Crystal; Space group; System; Functional; Remark; Result
Ho₄Cr₃InFeRh; F4̄3m; -; ML-r²SCAN; -; formation enthalpy -0.22 eV per atom
CoAl(110) on Sr2TiO4(001) (K2NiF4 structure); -; -; ML-r²SCAN+rVV10; this method failed a lab check; work of separation W_sep 1.00 J/m2
crystalline Ti₃Hf on a ZrO₂ substrate; -; -; ML-r²SCAN; a learned potential made the glass; unrelaxed W_sep 4.87 J/m2
1L-InSe on a W(100) electrode; -; -; ML-r²SCAN+rVV10 with HSE06 band edges; this method failed a lab check; n-type Schottky barrier 1.06 eV
RaSr2Te6O14; C2/m; (010) surface; ML-r²SCAN+rVV10; -; ionization potential 5.68 eV
P4/mmm MnIr(101) on P-3m1 SrMg2As2(0001); -; -; ML-r²SCAN+rVV10 with HSE06 band edges; this method failed a lab check; n-type Schottky barrier 0.54 eV
Ba₅RbI₅; C2/m; -; ML-r²SCAN+rVV10; -; predicted E_gap 0.00 eV
amorphous Zr73Sn19Bi8 oxynitride with 36% N; -; -; ML-r²SCAN+rVV10; a learned potential made the glass; ΔE_form -2.48 eV per atom
Ga; P6/mmm; Mo as a dilute alloying solute; ML-r²SCAN; -; impurity solution energy relative to its pure element 0.40 eV
La5B2Te2C4; C2/m; -; ML-GGA-PBEsol; -; predicted E_gap 0.00 eV
a-Te-Ge-S (24 at.% Ge and 9 at.% S, balance Te); -; -; ML-r²SCAN+rVV10; a learned potential made the glass; Young modulus 19.7 GPa
Sn₅Te₄; Cm; -; ML-r²SCAN+rVV10; -; incompressibility 31.6 GPa
Tm₂PbC; P6₃/mmc; -; ML-r²SCAN; -; electron-phonon resistivity at 300 K 23.1 μΩ cm
InAlAs₂(001) with an YIn overlayer; -; -; ML-r²SCAN; -; interfacial energy γ -0.77 J/m2
PdTaTe₆; C2/m; -; ML-r²SCAN+rVV10; -; incompressibility 33.2 GPa
LaSc0.25Y0.75O3/Sr0.5Pb0.5Hf0.5Ti0.5O3 on PbTiO3(001); -; -; an ML model of a dielectric-dependent hybrid+SOC; this method failed a lab check; conduction band offset E_c(Sr₀.₅Pb₀.₅Hf₀.₅Ti₀.₅O₃) − E_c(LaSc₀.₂₅Y₀.₇₅O₃) -2.53 eV